Surrogate-model predictions.

Calculations on the amorphous SiO₂/HfO₂ interface modified by an oxide layer of 75 at.% Sn and 25 at.% Dy on a cation basis with ML-DFT-r2SCAN (remark: a learned potential made the glass; this method failed a lab check; the HfO2 is largely crystalline) yield a threshold shift of -0.101 V. With ML-DFT-r2SCAN, we obtain for the amorphous SiO₂/HfO₂ interface modified by an oxide layer of 75 at.% U and 25 at.% Te on a cation basis (remark: a learned potential made the glass; this method failed a lab check; the HfO2 is largely crystalline) a threshold shift of -0.391 V. With ML-DFT-r2SCAN, we obtain for the a-SiO₂/a-HfO₂ interface with TaO_x interlayer (remark: a learned potential made the glass; this method failed a lab check; the HfO2 is largely crystalline) a threshold shift of -0.220 V. Calculations on amorphous SiO2/HfO2 with an oxide layer of 75% Tb and 25% B with ML-DFT-r2SCAN (remark: a learned potential made the glass; this method failed a lab check; the HfO2 is largely crystalline) yield a threshold shift of -0.330 V. With ML-DFT-r2SCAN, we obtain for the amorphous SiO₂/HfO₂ interface modified by an oxide layer of 50 at.% Cs and 50 at.% Ti on a cation basis (remark: a learned potential made the glass; this method failed a lab check; the HfO2 is largely crystalline) a threshold shift of -1.132 V. Calculations on the amorphous SiO₂/HfO₂ interface modified by an oxide layer of 50 at.% Hg and 50 at.% Ca on a cation basis with ML-DFT-r2SCAN (remark: a learned potential made the glass; this method failed a lab check; the HfO2 is largely crystalline) yield a threshold shift of -0.921 V. With ML-DFT-r2SCAN, we obtain for the amorphous SiO₂/HfO₂ interface modified by an oxide layer of 50 at.% La and 50 at.% Nb on a cation basis (remark: a learned potential made the glass; this method failed a lab check; the HfO2 is largely crystalline) a threshold shift of -0.374 V. Calculations on the amorphous SiO₂/HfO₂ interface modified by an oxide layer of 75 at.% Be and 25 at.% Te on a cation basis with ML-DFT-r2SCAN (remark: a learned potential made the glass; this method failed a lab check; the HfO2 is largely crystalline) yield a threshold shift of -0.112 V. With ML-DFT-r2SCAN, we obtain for the amorphous SiO₂/HfO₂ interface modified by an oxide layer of 50 at.% Ho and 50 at.% Sc on a cation basis (remark: a learned potential made the glass; this method failed a lab check; the HfO2 is largely crystalline) a threshold shift of -0.247 V. Calculations on an amorphous SiO₂/HfO₂ gate stack with 10.9×10¹⁴ cations/cm² in its 50% Al–50% Ho oxide dipole layer with ML-DFT-r2SCAN (remark: a learned potential made the glass; this method failed a lab check; the HfO2 is largely crystalline) yield a threshold shift of -0.152 V. With ML-DFT-r2SCAN, we obtain for amorphous SiO2/HfO2 with an oxide layer of 50% Po and 50% Ti (remark: a learned potential made the glass; this method failed a lab check; the HfO2 is largely crystalline) a threshold shift of -0.741 V. With ML-DFT-r2SCAN, we obtain for the a-SiO₂/a-HfO₂ interface with NdO_x interlayer (remark: a learned potential made the glass; this method failed a lab check; the HfO2 is largely crystalline) a threshold shift of -0.574 V. With ML-DFT-r2SCAN, we obtain for the amorphous SiO₂/HfO₂ interface modified by an oxide layer of 75 at.% Gd and 25 at.% Ti on a cation basis (remark: a learned potential made the glass; this method failed a lab check; the HfO2 is largely crystalline) a threshold shift of -0.322 V. With ML-DFT-r2SCAN, we obtain for the amorphous SiO₂/HfO₂ interface modified by an oxide layer of 75 at.% Sr and 25 at.% Ho on a cation basis (remark: a learned potential made the glass; this method failed a lab check; the HfO2 is largely crystalline) a threshold shift of -0.992 V. Calculations on amorphous SiO2/HfO2 with an oxide layer of 75% Ba and 25% Nd with ML-DFT-r2SCAN (remark: a learned potential made the glass; this method failed a lab check; the HfO2 is largely crystalline) yield a threshold shift of -1.200 V. With ML-DFT-r2SCAN, we obtain for the amorphous SiO₂/HfO₂ interface modified by an oxide layer of 75 at.% Nd and 25 at.% V on a cation basis (remark: a learned potential made the glass; this method failed a lab check; the HfO2 is largely crystalline) a threshold shift of -0.436 V.